Estimates, from a fitted model

compound | ML-estimated E_g [eV]
Ga2GeK2Se6: 2.3
Rb4Cl2O: 2.8
Cs2ZnSnO4: 3.8
Sc2.91Fe0.09AlO6: 4.4
Cs4Hf3Se13.6Te0.4: 1.8
B0.9C0.1N: 5.5
Mg0.8Zn0.2O: 6.0
Y0.05Ba0.95MgBiF (P4/nmm): 0.8
Ag5(PO4)S: 2.0
CsCaAs: 1.6
Se0.1C0.9: 2.4
Mg0.19Zn0.81O: 3.7
Ca2DyTaO6: 4.6
NiBi4Se7: 0.37
BaCa2O3: 5.5
Na3Y2.97Eu0.03B4O12: 5.4
Tl0.03Cs2.97O: 1.7
Pb2CoNiO4: 2.1
Li6.8Cs0.2VN4: 2.6
Li0.3Na0.7Te3: 0.76
CsLi2PdF5: 3.1
Sr0.05Ca0.95O: 6.7
Ca2Ta2Se7: 0.9
Nd4SO7: 3.9
Cs2PdGe3Se8: 1.7
CsHoZnS3: 3.3
Tb0.01La0.99SbSe2Br2: 1.9
Rb2PdCl4I2: 1.6
RbLi2Sn3SbAs3: 0.65
La3CoGa0.27In0.73S7: 1.6
GaCu0.9Tl0.1Se2: 1.6
Ba4InAgTe6: 1.6